{"compound": "YGe/β-Ga2O3(100) stack", "method": "ML-r²SCAN with HSE06 band edges", "remark": "this method failed a lab check", "electron barrier [eV]": 0.08}
{"compound": "Ca-Au-Sn compound CaAu8Sn2", "space_group": "No. 71", "system": "(110)-oriented surface", "method": "ML-DFT-r2SCAN", "surface energy [J/m2]": 0.66}
{"compound": "interface of PbHfO3 with BaZrO3, coherently strained to (001)-oriented LaGaO3", "method": "an ML model of a dielectric-dependent hybrid + SOC", "remark": "this method failed a lab check", "hole barrier from the first layer into the second [eV]": 1.16}
{"compound": "strontium iron chromium oxide (Sr2FeCrO5)", "space_group": "No. 46", "method": "ML-r²SCAN+U, with HSE06's ε∞", "static dielectric constant": 16.3}
{"compound": "Pd3Al on amorphous SiO2", "method": "ML-DFT-r2SCAN", "remark": "a learned potential made the glass; this method failed a lab check", "effective work function [eV]": 4.51}
{"compound": "rhombohedral MnTiO3(01-12) on top of orthorhombic Si2N2O(110)", "method": "ML-r²SCAN+rVV10", "remark": "this method failed a lab check", "work of separation [J/m²]": 2.74}
{"compound": "gadolinium nickel tungsten oxide (Gd2Ni3W2O12)", "space_group": "No. 142", "method": "ML-DFT-HSE06", "predicted band gap [eV]": 3.83}
{"compound": "film of a-Al0.5Ca0.5O0.91N0.23 on 4H-SiC", "method": "ML-r²SCAN with hybrid band edges", "remark": "a learned potential made the glass; this method failed a lab check", "electron barrier [eV]": 0.15}